These calculated values have been blurred a little, so none is exact

crystal; symmetry; case; method; remark; result
h-BN; P63/mmc; Al on B's site next to Be on B's site; approximate HSE06; -; binding energy (positive if they attract) (Al_B(0) + Be_B(-1) → Al_B–Be_B(-1)) 0.08 eV
2H-MoS2; P63/mmc; Re on Mo's site next to Se on S's site; approximate HSE06; the donor level of Re_Mo is probably too deep; binding energy (positive if they attract) (Fermi level at the valence band's top) -0.12 eV
W; -; vacancy-assisted diffusion of substitutional Zn on W sites; approximate r2SCAN; -; migration barrier (in all three dimensions) 2 eV
GaN; -; In–Sc defect pair (In_Ga–Sc_Ga); approximate HSE06; -; binding energy (positive if they attract) (between neutral defects) 0.04 eV
bixbyite Sc2O3; -; interstitial Fe diffusion, q = +3, unpaired electrons: 5; approximate r2SCAN; -; migration barrier (in all three dimensions) 1.67 eV
Ga2O3; C2/m; As migration by the interstitial mechanism, β-phase, charge +3; approximate HSE06; -; migration barrier (along [0 1 0]) 0.62 eV
AlN; -; Be–Zr defect pair (Be_Al–Zr_Al); approximate HSE06; -; binding energy (positive if they attract) (Be_Al(-1) + Zr_Al(+1) → Be_Al–Zr_Al(0)) 0.85 eV
wurtzite BeO; -; interstitial Ga diffusion, q = +1; approximate r2SCAN; -; migration barrier (within the (0 0 1) plane) 1.69 eV